Machine-learning estimates, not calculations

{"compound": "monoclinic BiVO4(010) on top of α-CdP2(010)", "method": "ML-estimated r2SCAN+rVV10", "work of separation W_sep [J/m2]": 0.7}
{"compound": "P63/mmc VP(10-10) on I4/mcm KN3(001)", "method": "ML-estimated r2SCAN+rVV10", "remark": "this method failed a lab check: work of separation", "work of separation W_sep [J/m2]": 0.6}